Estimated by a model fitted to DFT

Q: What does ML-estimated HSE06 give for the Re-on-Zn substitution in the first coordination shell of an empty Zn lattice site in zinc-blende ZnSe?
A: The reaction energy gain for Re_Zn(+1) + v_Zn(-2) → Re_Zn–v_Zn(-1) is 0.91 eV.

Task: estimate the surrogate HSE06 result for a nearest-neighbor pair of a K atom occupying a Zr site and a B atom occupying a Zr site in monoclinic ZrO2 (remark: shallow levels aren't counted).
Answer: ε(-2/-4) above the valence band maximum 2.35 eV

Task: estimate the ML-estimated HSE06 result for the nearest-neighbour pair of an extra Si atom between lattice sites and a single Co interstitial in diamond cubic Si.
Answer: binding energy evaluated at the valence band's top -0.28 eV

Q: What does estimated HSE06 give for the nearest-neighbour configuration of a single H interstitial and the Si vacancy in α-quartz SiO2?
A: The association energy for v_Si(-1) + H_i(+1) → v_Si–H_i(0) is 3.61 eV.

Task: estimate the ML-HSE06 result for C on B's site next to interstitial O in zinc-blende BAs.
Answer: binding energy of the complex formed via C_B(0) + O_i(0) → C_B–O_i(0) 0.5 eV

Q: What does surrogate HSE06 give for a nearest-neighbor pair of substitutional Re on the Si sublattice and Al substituting for Si in ZrSiO4 [I41/amd]?
A: The charge-neutral pair binding energy is 4.03 eV.

Q: What does ML-predicted HSE06 give for F at an interstitial site paired with interstitial Mn at nearest-neighbour distance in HfO2 [Pca21] (remark: shallow levels aren't counted)?
A: The -2/-3 level relative to the VBM is 5.69 eV.

Q: What does surrogate HSE06 give for Ca on In's site next to N on O's site in bixbyite In2O3 (remark: shallow levels aren't counted)?
A: The transition level above valence band (+4/+3) is 0.89 eV.

Q: What does ML-predicted HSE06 give for Ba on Al's site next to Sc on Al's site in 2H-AlN (remark: shallow levels aren't counted)?
A: The ε(0/-1) referenced to the valence band edge is 1.6 eV.

Task: estimate the ML-predicted HSE06 result for As substituting for O paired with the Li_i defect at nearest-neighbour distance in MgO [Fm-3m] (remark: shallow levels aren't counted).
Answer: transition level below conduction band (+1/0) 3.98 eV

Q: What does estimated HSE06 give for Nb on the Zn sublattice adjacent to Ta on the Zn sublattice in zinc-blende ZnTe?
A: The neutral binding energy is 0.49 eV.

Q: What does ML-HSE06 give for the Ti_Al-Fe_i complex in α-Al2O3 (remark: shallow levels aren't counted)?
A: The ε(0/-1) measured down from the conduction band edge is 1.93 eV.

Q: What does ML-estimated HSE06 give for the 1NN complex of a single N vacancy with Ge at a site normally held by B in BN [F-43m]?
A: The fixed-charge binding energy (q = -2) is 6.57 eV.

Q: What does ML-HSE06 give for Au on the C sublattice and Sb on the Si sublattice side by side in 4H-SiC [P63mc]?
A: The energy released by the reaction Au_C(-3) + Sb_Si(+1) → Au_C–Sb_Si(-2) is 1.85 eV.

Q: What does ML-estimated r2SCAN give for selenium migration by the interstitial mechanism in Y3Al5O12 [Ia-3d] (garnet, charge +4)?
A: The hopping barrier for long-range diffusion is 1.58 eV.

Q: What does estimated r2SCAN give for Ag(i)^+2 in hafnon, HfSiO4?
A: The long-range migration barrier is 0.28 eV.

Q: What does ML-HSE06 give for an empty Hf lattice site and the B_Hf substitutional defect on neighbouring sites in HfZrO4 [Pc] (an ordered alloy)?
A: The binding energy (positive if they attract) (B_Hf(-1) + v_Hf(-2) → B_Hf–v_Hf(-3)) is 0.86 eV.

Task: estimate the surrogate HSE06 result for La at an In site next to interstitial Mn in crystalline InGaZnO4, with Ga and Zn ordered in rows (remark: shallow levels aren't counted).
Answer: (+2/+1) level measured from the valence band maximum 2.16 eV

Q: What does ML-predicted r2SCAN give for P_Ni with a neighbouring V_Ni in NiSi2 (fluorite-type)?
A: The hopping barrier for long-range diffusion is 2.55 eV.

Q: What does ML-estimated HSE06 give for a complex of Sr on the In sublattice and C occupying one P site at nearest-neighbour separation in zinc-blende InP [F-43m] (remark: shallow levels aren't counted)?
A: The energy of the 0/-2 transition below the conduction band bottom is 0.8 eV.

Task: estimate the ML-predicted r2SCAN result for interstitial Ru in the +3 charge state in cuprite Cu2O.
Answer: long-range migration barrier 1.26 eV

Q: What does ML-predicted r2SCAN give for mobile interstitial Cu carrying total charge +2 in WSe2 (bulk 2H)?
A: The hopping barrier for long-range diffusion is 0.73 eV.

Task: estimate the ML-r2SCAN result for Mo on interstitial sites with charge 0 in zinc-blende GaP.
Answer: diffusion barrier 1.16 eV

Task: estimate the surrogate HSE06 result for Cd replacing a La atom paired with an Al vacancy in rhombohedral LaAlO3.
Answer: binding energy (positive if they attract) (between neutral defects) 0.83 eV

Q: What does surrogate HSE06 give for one Sn atom in place of a host Si atom paired with the C-on-Ge substitution at nearest-neighbour distance in zinc-blende SiGe [F-43m] (an ordered alloy)?
A: The fixed-charge binding energy (q = 0) is 0.4 eV.

Q: What does estimated HSE06 give for a single Al atom replacing Mo in the first coordination shell of the Li-on-Mo substitution in bulk 2H-MoS2?
A: The neutral complex dissociation energy is 1.05 eV.

Q: What does ML-r2SCAN give for Ru_Si with a neighbouring V_Si in C54 TiSi2?
A: The energy barrier for diffusion (excluding formation) is 1.43 eV.

Task: estimate the surrogate HSE06 result for Sr on Ga's site next to a vacancy of Ga in zinc-blende GaAs [F-43m].
Answer: binding energy of the complex formed via Sr_Ga(0) + v_Ga(0) → Sr_Ga–v_Ga(0) 1.41 eV

Task: estimate the ML-estimated HSE06 result for a nearest-neighbor pair of F in place of one O atom and B replacing a Sc atom in bixbyite Sc2O3.
Answer: association energy for B_Sc(+1) + F_O(+1) → B_Sc–F_O(+2) 0.47 eV

Task: estimate the surrogate HSE06 result for substitutional Mg on the Cd site adjacent to one Al atom in place of a host Cd atom in zinc-blende CdTe [F-43m].
Answer: binding energy of the neutral pair 0.06 eV

Task: estimate the ML-predicted HSE06 result for a Be atom at an interstitial site next to an extra, interstitial H atom in β-Ga2O3.
Answer: binding energy (positive if they attract) (Be_i(0) + H_i(+1) → Be_i–H_i(+1)) 0.45 eV

Q: What does ML-predicted HSE06 give for As at a C site paired with Mo at a C site in cubic diamond (C) (remark: shallow levels aren't counted)?
A: The transition level above valence band (+1/0) is 2.97 eV.